solid solution of nickel in rhodium at a temperature of 650 K by ML-DFT (r2SCAN) => Gibbs energy of GB segregation -0.21 eV
junction between β-Al1.5In0.25Ga0.25O3 and β-Al0.75In0.5Ga0.75O3 on β-Al0.75In0.25GaO3(010) by an ML model of a dielectric-dependent hybrid with spin–orbit coupling (remark: this method failed a lab check) => valence band offset E_v(β-Al1.5In0.25Ga0.25O3) − E_v(β-Al0.75In0.5Ga0.75O3) -0.24 eV
Ba3Pd2Zn (P4/mmm, #123) by ML-DFT (r2SCAN) => Drude plasma frequency 3.44 eV
melt-quenched amorphous Se49S26Sb19Si6 by an ML model of a learned potential => mass per unit volume 4.05 g/cm3
V2Ga5/InAlAs2 (001) stack by ML-DFT (r2SCAN) => interface energy 1.01 J/m^2
TiNiSn (110) with an AlInP2 (112) [zincblende (110)] overlayer by ML-r²SCAN+rVV10 with HSE06 band edges => valence band offset E_v(AlInP2) − E_v(TiNiSn) -0.80 eV
YScCo2Al (Imm2, #44) by ML-DFT (r2SCAN) => Drude plasma frequency 2.80 eV
NiNp3Po6 (C2/m, #12), (001) facet by ML-r²SCAN+rVV10 => electron work function 4.73 eV
HfSi/GaN (10-10) stack by ML-r²SCAN with HSE06 band edges (remark: this method failed a lab check) => φ_Bn 0.70 eV
Na5Sn2 (R-3m), (01-12) surface by ML-r²SCAN+rVV10 => electron work function 2.49 eV
melt-quenched amorphous Se37Nb35Sb28 by ML-r²SCAN+rVV10 (remark: a learned potential made the glass) => modulus of elasticity in tension 54 GPa
SrV3Ga2O7 (C2/m) by ML-r²SCAN+U => m_e* 0.46 m_e
junction between In0.4375Ga0.5625As0.4375Sb0.5625 and In0.875Al0.0625Ga0.0625As on GaSb(001) by ML-HSE06 with spin–orbit coupling (remark: this method failed a lab check) => conduction band offset E_c(In0.875Al0.0625Ga0.0625As) − E_c(In0.4375Ga0.5625As0.4375Sb0.5625) -0.33 eV
DyV2O4 (Fddd) by ML-hybrid DFT (HSE06) => optical dielectric constant 5.72
ZnTlGaTeS3 (P2_1, #4) by ML-DFT (r2SCAN) => bulk modulus B_0 35.9 GPa
CuGa2PTe2 (I-4m2, #119), Co_Cu by ML-r²SCAN+rVV10 with HSE06 band edges (remark: further charges may be stable) => charge-state transition level (1+/0) referenced to the VBM 0.43 eV